At the ML-r²SCAN+rVV10 with HSE06 band edges level, an AlB2(10-11)/Rb2S(111) Schottky contact, lattice match 2 (remark: this method failed a lab check) shows a Schottky barrier to the conduction band of 2.31 eV.
According to ML-r²SCAN+rVV10 with HSE06 band edges, an Al(100)/ScF3(110) Schottky contact (remark: this method failed a lab check) has a Schottky barrier to the conduction band of 1.53 eV.
According to ML-r²SCAN+rVV10 with HSE06 band edges, Cmcm ScSi(010) on Fm-3m SrF2(111) (remark: this method failed a lab check) has a Schottky barrier to the conduction band of 1.39 eV.
According to ML-r²SCAN+rVV10 with HSE06 band edges, an YSe(100)/KMgH3(100) Schottky contact (remark: this method failed a lab check) has a Schottky barrier to the conduction band of 0.76 eV.
According to ML-r²SCAN+rVV10 with HSE06 band edges, a TiSi(210)/Bi2O2Se(112) Schottky contact (remark: this method failed a lab check) has a Schottky barrier to the conduction band of -0.55 eV.
At the ML-r²SCAN+rVV10 with HSE06 band edges level, Fm-3m Al(110) on Pnma Ca3SiO(100) (remark: this method failed a lab check) shows a Schottky barrier to the conduction band of 0.65 eV.
According to ML-r²SCAN+rVV10 with HSE06 band edges, a Ti2AlN(0001)/NaI(110) Schottky contact (remark: this method failed a lab check) has a Schottky barrier to the conduction band of 0.51 eV.
According to ML-r²SCAN+rVV10 with HSE06 band edges, a PdAs2(100)/As2S3(010) Schottky contact (remark: this method failed a lab check) has a Schottky barrier to the conduction band of 1.23 eV.
At the ML-r²SCAN+rVV10 with HSE06 band edges level, an Ag(110)/BaSrTi2O6(100) [perovskite (110)] Schottky contact (remark: this method failed a lab check) shows a Schottky barrier to the conduction band of 0.12 eV.
At the ML-r²SCAN+rVV10 with HSE06 band edges level, a Ti(0001)/As2Te3(100) Schottky contact (remark: this method failed a lab check) shows a Schottky barrier to the conduction band of 0.22 eV.
According to ML-r²SCAN+rVV10 with HSE06 band edges, an YP(100)/HfSiO4(100) Schottky contact (remark: this method failed a lab check) has a Schottky barrier to the conduction band of 2.47 eV.
According to ML-r²SCAN+rVV10 with HSE06 band edges, a hexagonal NbN(10-12)/Tl2PtCl6(100) Schottky contact (remark: this method failed a lab check) has a Schottky barrier to the conduction band of 0.53 eV.